Estimates, from a fitted model

# ML-estimated polycrystalline bulk modulus [GPa]
CeRh2P2: 147
In0.08Pb0.92Se: 51
Zn0.87Fe0.13Se: 60
Ba$_8$Cu$_{11.74}$GaGe$_{33.26}$: 69
CaF$_7$KMg$_2$: 69
CaNiO$_6$Sn$_2$: 159
C$_3$Se$_8$: 13.2
CoCrMgN$_2$O$_{10}$: 37.5
MnMgBi3F15: 38.7
AlScTi: 85
B$_3$Fe$_2$: 246
Ca$_6$Ge$_2$NF$_{0.94}$S$_{0.06}$: 58
BrSTb: 29.9
GaCuS$_{1.92}$Se$_{0.08}$: 90
BrC$_2$N (P6$_3$/mmc): 7.9
Yb2Y: 20.9
Cu$_4$LaO$_8$Sr$_2$: 114
HO$_2$Sr (C2/m): 38.5
Pd$_2$Y: 127
Tc2Pt3Au9: 197
Mn$_4$O$_8$Pr$_2$Y: 127
LaO$_3$Zn (Pnma): 143
Li3Ga3Ge7O20: 111
CoCrN$_2$: 236
Cu$_2$HN$_4$ (I4$_1$/a): 27.6
Er$_4$P$_2$Si: 87
Ag$_2$Cu: 115
CoO$_5$RbTm$_2$: 115
Na2CdPHO3F4: 49.3
La$_2$Zr$_{1.7}$Ce$_{0.3}$S$_7$: 76
Li2SiFeO5: 96
La$_{0.01}$Sm$_{0.99}$CoO$_{2.982}$: 181